Rough figures, taken from calculations and perturbed at random

crystal  space group  case  functional  remark  result
diamond  -  nearest-neighbor pair of P replacing a C atom and an O atom occupying a C site  approximate HSE06  -  charge transition level (0/-1) below the conduction band minimum 2.72 eV
beta-Si3N4  P63/m  Hf on Si's site next to P on Si's site  approximate HSE06  -  CBM-referenced depth of ε(+1/-1) 1.5 eV
bixbyite Y2O3  -  Al atom occupying an Y site paired with Zr in place of one Y atom  approximate HSE06  -  depth of the +2/+1 level below the CBM 5.02 eV
4H-SiC  P63mc  one P atom in place of a host C atom immediately neighbouring Ga substituting for Si  approximate HSE06  at or just beyond a band edge in HSE06  energy of the +1/0 transition below the conduction band bottom 3.04 eV